Learned estimates of DFT results for materials that may not exist

ML-DFT (r2SCAN) run on LaPb₃/diamond (100) Schottky junction finished: interfacial energy γ = 4.04 J m-2
ML-DFT (r2SCAN) run on WNi₄/ZnTe (001) Schottky junction finished: interfacial energy γ = 1.27 J m-2
ML-DFT (r2SCAN) run on Ir2Si on ZnO(0001) finished: interfacial energy γ = 0.50 J m-2
ML-DFT (r2SCAN) run on Nb₃Ga/InAlAs₂ (110) Schottky junction finished: interfacial energy γ = 0.62 J m-2
ML-DFT (r2SCAN) run on ZrCr₂/6H-SiC (0001̄) Schottky junction finished: interfacial energy γ = 0.48 J m-2
ML-DFT (r2SCAN) run on Ti/AlAs (110) Schottky junction finished: interfacial energy γ = -0.29 J m-2
ML-DFT (r2SCAN) run on TaC/c-BN (001) Schottky junction finished: interfacial energy γ = 4.17 J m-2
ML-DFT (r2SCAN) run on Co/InAlAs₂ (001) Schottky junction finished: interfacial energy γ = 1.80 J m-2
ML-DFT (r2SCAN) run on PdGa/AlGaN₂ (0001̄) Schottky junction finished: interfacial energy γ = 2.04 J m-2
ML-DFT (r2SCAN) run on LaCu₂/CdSe (0001) Schottky junction finished: interfacial energy γ = -1.76 J m-2
ML-DFT (r2SCAN) run on Zr₂Co/ZnO (101̄0) Schottky junction finished: interfacial energy γ = -3.93 J m-2
ML-DFT (r2SCAN) run on IrO₂/ZnTe (110) Schottky junction finished: interfacial energy γ = -0.78 J m-2